Machine-learning estimates, not calculations

ML-estimated r2SCAN+rVV10 run on YScO3 (110) [Pnma] with a TiAl3 (112) [I4/mmm] overlayer (remark: this method failed a lab check: work of separation) finished: W_sep = 1.6 J/m2
ML-estimated r2SCAN+rVV10 run on P63/mmc Hf(0001) on C2/m TaTe2(20-1) finished: W_sep = 1.9 J/m2
ML-estimated r2SCAN+rVV10 run on Im-3m W(100) on Fm-3m AgBr(100) (remark: this method failed a lab check: work of separation) finished: W_sep = 2 J/m2
ML-estimated r2SCAN+rVV10 run on YPd3 (111) [Pm-3m] with a MoO2 (100) [P2_1/c] overlayer finished: W_sep = 2 J/m2
ML-estimated r2SCAN+rVV10 run on Fm-3m TiN(100) on R-3m Ca2AsI(10-14) (remark: this method failed a lab check: work of separation) finished: W_sep = 0.7 J/m2
ML-estimated r2SCAN+rVV10 run on WB2 (0001) [P6_3/mmc] with a MoSi2 (110) [I4/mmm] overlayer finished: W_sep = 5 J/m2
ML-estimated r2SCAN+rVV10 run on NbPd3 (101) [I4/mmm] with a Cr2AlC (0001) [P6_3/mmc] overlayer finished: W_sep = 4.9 J/m2
ML-estimated r2SCAN+rVV10 run on Bi2Se3 (0001) [R-3m] with a GaN (0001)B [P6_3mc] overlayer finished: W_sep = 0.6 J/m2